Values estimated by a neural network for possibly hypothetical materials (not simulated directly):

We ran ML-r2SCAN+rVV10 with HSE06 band edges on a rock-salt KF(100)/tetragonal Na2HgO2(001) junction, coincidence cell 2 and found that its valence offset (film less substrate) is -3.52 eV.

We ran ML-r2SCAN with HSE06's shift on melt-quenched amorphous Si0.7Y0.21Al0.09O1.368N0.321 (remark: a learned potential made the glass; this method failed a lab check) and found that its estimated Tauc gap is 5.40 eV.

We ran ML-r2SCAN on HfAl2N3 (Immm) and found that its plasma frequency is 4.87 eV.

When a-Co48Ni29Zr17Al6 is calculated with ML-r2SCAN (remark: a learned potential made the glass; the modulus is about 15% above a fully relaxed glass's), the Young's modulus is 131 GPa.

When Ca12In2Si4O9 (Pmma) is calculated with ML-r2SCAN, the energy of formation is -2.31 eV per atom.

When a cubic NaCl(100)/tetragonal Cu2ZnSnSe4(100) stack is calculated with ML-r2SCAN+rVV10 (remark: this method failed a lab check), the work of separation is 0.15 J/m².

We ran ML-r2SCAN on Ce2Te2O5(TeO3)2 (P21/c) and found that its electronic permittivity is 4.62.

When a HfIr3 contact to F-terminated diamond(110) is calculated with ML-r2SCAN with HSE06 band edges (remark: this method failed a lab check), the electron barrier is 0.81 eV.

When F on O's site in Zn2Ti3O8 (P4332) is calculated with ML-HSE06 (remark: further charges may be stable), the transition level above valence band (+1/0) is 3.97 eV.

When the GaN–a-Zr0.6Ge0.4O2 interface is calculated with ML-r2SCAN with hybrid band edges (remark: a learned potential made the glass; this method failed a lab check), the electron barrier is 1.58 eV.

We ran ML-PBEsol on CdGaSbSe (R3m) and found that its bulk modulus is 51.3 GPa.

We ran ML-r2SCAN+D3 on amorphous Bi21Ge16Se63 (remark: a learned potential made the glass) and found that its formation energy is -0.25 eV/atom.

We ran ML-r2SCAN with HSE06 band edges on Ti5Si3 on c-BN(001) (remark: this method failed a lab check) and found that its electron barrier is 3.09 eV.

When a (10-10)-oriented ordered Hf0.75Zr0.25N surface (P6_3/mmc) is calculated with ML-r2SCAN, the work function is 2.91 eV.

We ran ML-r2SCAN on a (101)-oriented TeO2 surface (P4_12_12) and found that its ionization potential is 6.39 eV.

We ran ML-r2SCAN+rVV10 with HSE06 band edges on a cubic TiRu(110)/tetragonal PdS(101) stack (remark: this method failed a lab check) and found that its electron barrier is -0.09 eV.

When Fe in Ag at 600 K is calculated with ML-r2SCAN, the free energy of segregation to grain boundaries is -0.10 eV.

We ran ML-r2SCAN on Ca3Rh2Mg2 (Pbcm) and found that its plasma frequency is 2.66 eV.

We ran ML-r2SCAN on a (100)-oriented Sr7Ti3Cu7O9 surface (Cmc2_1) and found that its work function is 2.43 eV.

When Co3Br5Cl (Cmmm) is calculated with ML-r2SCAN+rVV10, the mean electron mass is 14.1 electron masses.

When a (001)-oriented LiBiSe2 surface (Pnma) is calculated with ML-r2SCAN, the ionization potential is 5.81 eV.

When Ba0.5Ca0.5SnO3/YSc0.5In0.5O3 on SrZrO3(001) is calculated with an ML model of a dielectric-dependent hybrid with spin–orbit coupling (remark: this method failed a lab check), the electron barrier from the first layer into the second is 3.05 eV.

When Y2HgS4 (I-4m2) is calculated with ML-r2SCAN+rVV10, the estimated band gap is 0.97 eV.

When the (131) surface of CsPrHgSe3 (Cmcm) is calculated with ML-r2SCAN+rVV10 (remark: 4f levels left out), the ionization potential is 4.97 eV.